- trigonal As2 Gd1 K2 O8 Rb1 (P-3m1, No. 164), neutral arsenic monovacancy (V_As), μ_As at the As-rich limit: ML-DFT-r2SCAN E<sub>form</sub> 8.74 eV